# Approximate values from a learned model for materials that may not exist

Crystal  Space group  Case  Method  Remark  Result
Ba2CuGaS4  P21/m  S and Ga on each other's sites, charge: 0  ML-r2SCAN+rVV10  -  energy to exchange two nearby atoms 4.29 eV
GaLaNb2Sr2(01-11) slab  P-3m1  -  ML-rev-vdW-DF2  -  work function 2.82 eV
GaN/In0.0625Al0.8125Ga0.125N on ZnO(0001)  -  -  ML-HSE06 + spin-orbit coupling  this method failed a lab check  electron barrier from the first layer into the second 0.78 eV
Zn2Be3Te5  P21  interstitial H  an ML model of the study of a defect (r2SCAN, against HSE06's band edges)  further charges may be stable  defect's formation energy in mid-gap, under the growth that favours it 1.43 eV